{"formula": "monolayer GaSe on RuO2(110)", "xc": "ML-r2SCAN+rVV10 with HSE06 band edges", "remark": "this method failed a lab check", "electron injection barrier [eV]": 2.09}
{"formula": "VTe₂–monolayer SnO interface", "xc": "ML-r2SCAN+rVV10 with HSE06 band edges", "remark": "this method failed a lab check", "electron injection barrier [eV]": 2.52}
{"formula": "Cr (110)–monolayer PtTe₂ interface", "xc": "ML-r2SCAN+rVV10 with HSE06 band edges", "remark": "this method failed a lab check", "electron injection barrier [eV]": 1.03}
{"formula": "monolayer BiOCl on Ga(010)", "xc": "ML-r2SCAN+rVV10 with HSE06 band edges", "remark": "this method failed a lab check", "electron injection barrier [eV]": -0.19}
{"formula": "TiS₂–monolayer Bi₂Te₃ interface", "xc": "ML-r2SCAN+rVV10 with HSE06 band edges", "remark": "this method failed a lab check", "electron injection barrier [eV]": 0.45}
{"formula": "Al (100)–monolayer PtSe₂ interface", "xc": "ML-r2SCAN+rVV10 with HSE06 band edges", "remark": "this method failed a lab check", "electron injection barrier [eV]": 0.94}
{"formula": "Os (0001)–monolayer PdSe₂ interface", "xc": "ML-r2SCAN+rVV10 with HSE06 band edges", "remark": "this method failed a lab check", "electron injection barrier [eV]": 1.10}
{"formula": "TiN (110)–monolayer GaSe interface", "xc": "ML-r2SCAN+rVV10 with HSE06 band edges", "remark": "this method failed a lab check", "electron injection barrier [eV]": 0.90}
{"formula": "Rh (100)–monolayer PtTe₂ interface", "xc": "ML-r2SCAN+rVV10 with HSE06 band edges", "remark": "this method failed a lab check", "electron injection barrier [eV]": 1.02}
{"formula": "Ru (101̄0)–monolayer GeSe interface", "xc": "ML-r2SCAN+rVV10 with HSE06 band edges", "remark": "this method failed a lab check", "electron injection barrier [eV]": 0.67}
{"formula": "Tl (0001)–monolayer WSSe (S side down) interface", "xc": "ML-r2SCAN+rVV10 with HSE06 band edges", "remark": "this method failed a lab check", "electron injection barrier [eV]": 0.21}
{"formula": "monolayer PbI2 on W(110)", "xc": "ML-r2SCAN+rVV10 with HSE06 band edges", "remark": "this method failed a lab check", "electron injection barrier [eV]": 1.06}
{"formula": "TiN (110)–monolayer phosphorene interface", "xc": "ML-r2SCAN+rVV10 with HSE06 band edges", "remark": "this method failed a lab check", "electron injection barrier [eV]": 0.42}
{"formula": "NiSi₂ (110)–monolayer SnSe₂ interface", "xc": "ML-r2SCAN+rVV10 with HSE06 band edges", "remark": "this method failed a lab check", "electron injection barrier [eV]": 0.12}
{"formula": "NbC (100)–monolayer Bi₂Se₃ interface", "xc": "ML-r2SCAN+rVV10 with HSE06 band edges", "remark": "this method failed a lab check", "electron injection barrier [eV]": -0.89}
{"formula": "TiC (100)–monolayer MoSi₂N₄ interface", "xc": "ML-r2SCAN+rVV10 with HSE06 band edges", "remark": "this method failed a lab check", "electron injection barrier [eV]": 0.77}
{"formula": "monolayer PdSe2 on Pb(110)", "xc": "ML-r2SCAN+rVV10 with HSE06 band edges", "remark": "this method failed a lab check", "electron injection barrier [eV]": 0.66}
{"formula": "ZrSiS–monolayer arsenene interface", "xc": "ML-r2SCAN+rVV10 with HSE06 band edges", "remark": "this method failed a lab check", "electron injection barrier [eV]": 1.26}
{"formula": "monolayer BiOI on Ni(111)", "xc": "ML-r2SCAN+rVV10 with HSE06 band edges", "remark": "this method failed a lab check", "electron injection barrier [eV]": -0.56}
{"formula": "monolayer WS2 on As(0001)", "xc": "ML-r2SCAN+rVV10 with HSE06 band edges", "remark": "this method failed a lab check", "electron injection barrier [eV]": 0.55}
{"formula": "monolayer SnS on Sb(01-12)", "xc": "ML-r2SCAN+rVV10 with HSE06 band edges", "remark": "this method failed a lab check", "electron injection barrier [eV]": 1.06}
{"formula": "CoSi₂ (111)–monolayer GaTe interface", "xc": "ML-r2SCAN+rVV10 with HSE06 band edges", "remark": "this method failed a lab check", "electron injection barrier [eV]": 1.27}
{"formula": "monolayer α-In2Se3 (tetrahedral In down) on Cu(111)", "xc": "ML-r2SCAN+rVV10 with HSE06 band edges", "remark": "this method failed a lab check", "electron injection barrier [eV]": 0.28}
{"formula": "1T-TaS₂–monolayer MoSi₂N₄ interface", "xc": "ML-r2SCAN+rVV10 with HSE06 band edges", "remark": "this method failed a lab check", "electron injection barrier [eV]": 1.60}